Estimates, from a fitted model

# ML-estimated highest phonon frequency [cm⁻¹]
CsN8: 2211
TaH5C7Cl6O: 3103
AsF3: 686
Ba2SrMoO6: 798
GaBi0.02Sb0.98: 226
KSm(CO3)2: 1483
Ca4P23: 528
CrSeBr [Pmmn]: 289
HfPb2Se6: 237
EuH2BrO2: 2045
Sr2MgTeO6: 789
NaRuC2: 1538
Ti2In2O7: 818
NaAgOs2 [P4/mmm]: 297
Cs3Co2I9: 198
TmErO3: 627
LuB4Mg4: 757
Cs5Ti2Br13: 265
Ca2OF2 [P42/nmc]: 414
GaS0.9Se0.1: 368
Li2Fe3GaO8: 667
CsTa(GeO3)3: 990
K3InAs2: 215
Ba(MgAs)2: 272